Learned estimates of DFT results.

ML-r2SCAN+rVV10 run on Ba6Ra9Nb10S35 in Cmmm finished: shear modulus = 30.6 GPa
ML-r²SCAN run on Sn5In3Tl6Sc3 in Cmcm, no. 63 finished: shear modulus = 15.7 GPa
ML-r2SCAN+rVV10 run on SbO3H in P21/c, no. 14 finished: shear modulus = 46.8 GPa
ML-r²SCAN run on CoCu in Imma finished: shear modulus = 74 GPa
ML-r2SCAN+rVV10 run on LaH22C18I2N2O11 in R-3, no. 148 finished: shear modulus = 7.1 GPa
ML-r²SCAN run on LaMn3N4 in Cm, no. 8 finished: shear modulus = 44.3 GPa
ML-r²SCAN run on VUBa2S6 in P-3m1, no. 164 finished: shear modulus = 25.9 GPa
ML-r2SCAN+U run on Mn2WO5 in P21/c finished: shear modulus = 43.4 GPa
ML-LDA run on Rh3Al3YSb4 in P-6m2, no. 187 finished: shear modulus = 50 GPa
ML-r²SCAN run on HgBa2O3 in R-3m, no. 166 finished: shear modulus = 14.9 GPa
ML-r2SCAN+rVV10 run on Sr3TaO5 in P4/mbm finished: shear modulus = 60 GPa
ML-r2SCAN+U run on GdWO3 in Cmcm finished: shear modulus = 75 GPa